Estimated by a model fitted to DFT

## β-Si3N4 [P63/m], 1NN complex of a vacant Si site with the Be interstitial
surrogate HSE06 results
remark: shallow levels aren't counted
transition level below conduction band (-2/-3): 0.52 eV

## 4H-SiC, Bi-on-C substitution neighboring a vanadium-on-Si substitution
estimated HSE06 hybrid DFT results
remark: shallow levels aren't counted
transition level above valence band (+1/0): 1.55 eV

## wurtzite GaN, Ag at a Ga site next to interstitial H
ML-predicted HSE06 results
pair binding energy (Ag_Ga(-1) + H_i(+1) → Ag_Ga–H_i(0)): 1.51 eV

## Si-I, vanadium interstitial defect adjacent to an O interstitial defect
ML-HSE results
pairing energy (energy released on pairing) for (O_i-vanadium_i)^+ from O_i^0 + vanadium_i^+: 0.79 eV

## rutile SnO2, first-neighbour pair formed by Cl occupying one O site and Nb at a site normally held by Sn
surrogate HSE06 results
E_B (neutral): -0.37 eV

## litharge-type SnO, C atom at an interstitial site [+2]
surrogate r2SCAN results
hopping barrier for long-range diffusion: 1.07 eV

## wurtzite AlN [P63mc], vacancy of N next to interstitial vanadium (V, which isn't a vacancy)
ML-HSE06 hybrid DFT results
remark: shallow levels aren't counted
ε(+4/+3) − E_v: 0.84 eV

## baddeleyite (ZrO2), Ag on Zr's site next to Sr on Zr's site
ML-estimated HSE06 results
remark: shallow levels aren't counted
(-2/-3) level measured from the valence band maximum: 1.66 eV

## A-type La2O3, nearest-neighbour configuration of a single Mn atom replacing La and C on the La sublattice
ML-HSE06 results
association energy for C_La(+1) + Mn_La(-1) → C_La–Mn_La(0): 0.67 eV

## low quartz (SiO2), Fe on the Si sublattice adjacent to Y at a site normally held by Si
surrogate HSE06 results
binding energy of the -2 complex: -0.95 eV

## monoclinic HfO2, Mg on the Hf site paired with P in place of one O atom
ML-HSE06 results
binding energy of the complex formed via Mg_Hf(-2) + P_O(+1) → Mg_Hf–P_O(-1): 1.3 eV

## α-Al2O3, P on O's site next to interstitial Cl
ML-estimated HSE06 results
energy lowering upon pairing, P_O(+2) + Cl_i(+1) → P_O–Cl_i(+3): 1.33 eV